Ho$_7$CoW$_{16}$C$_4$N$_{24}$ (P2) was studied in ML-r2SCAN, where its hole mass equals 1.3 m_e.

P-3m1 CaMg2N2(0001) on Ibam Ba2ZnBi2(010) was studied in ML-r²SCAN+rVV10 with HSE06 band edges, where its valence offset (film less substrate) equals -1.2 eV.

Within ML-r²SCAN with HSE06 band edges, Ca on K's site in K2Bi2(SO3)3F2 (Cm) (in the growth that favours it most) (remark: further charges may be stable) is found to have a formation energy with Fermi level in mid gap of 0.8 eV.

Within ML-r²SCAN+rVV10, a WSi$_2$ (110) contact to 1L-BiOCl is found to have a unrelaxed work of separation of 0.5 J/m².

AgCrP$_2$Se$_6$ (C2/c) was studied in ML-HSE06, where its predicted band gap equals 1.5 eV.

Rh$_2$SnAs (P2$_1$/m) was studied in ML-r2SCAN, where its plasma frequency equals 3.5 eV.

Hg2GeS4 (I-4) was studied in ML-r²SCAN+rVV10, where its mean lattice thermal conductivity with one isotope of each element at 300 K by the Boltzmann equation in r2SCAN equals 1.1 W/(m K).

Within ML-PBEsol + SOC, LaBaGe$_2$ (Cmcm) is found to have a phonon-limited resistivity at 300 K of 92 μΩ cm.

Within ML-r2SCAN, a crystalline W$_3$ZrN$_4$ gate on a-Al$_2$O$_3$, with 2 O/nm² at the interface (remark: a learned potential made the glass; this method failed a lab check) is found to have an effective work function of 5.3 eV.

Within ML-r²SCAN+rVV10 with HSE06 band edges, monolayer MoS2 on Pd(111) (remark: this method failed a lab check) is found to have an electron barrier of 0.9 eV.

Sc$_3$Cu$_3$N (Cmcm) was studied in ML-r2SCAN, where its phonon-limited resistivity at 300 K equals 58 μΩ cm.

Within ML-r2SCAN, KFeZrS$_3$ (Cmcm) is found to have a phonon-limited resistivity at 300 K of 118 μΩ cm.